ML estimates for possibly hypothetical materials (not calculations):

According to ML-r2SCAN+rVV10, tetragonal La2MgO2Se2 (P42/nmc) has an effective mass of holes of 1.1 m_0.

According to ML-r2SCAN meta-GGA, rhombohedral Au8Ga3Yb (R3m) has an estimated bandgap energy of 0.0 eV.

At the ML-r2SCAN+rVV10 with HSE06 band edges level, a film of InSb(110) [F-43m] on SrHfO3(010) [Pnma] shows a VBO (InSb − SrHfO3) of 3.3 eV.

At the ML-r2SCAN+rVV10 level, a (001)-oriented surface of orthorhombic Cd3Cs2Se4 (Ibam) shows an ionization potential (IP) of 3.2 eV.